ScPtP (#83); ML-r2SCAN meta-GGA; reflectance (450 nm): 45.8 %
CuPtZn2 (#216); ML-r2SCAN meta-GGA; reflectance (450 nm): 47.3 %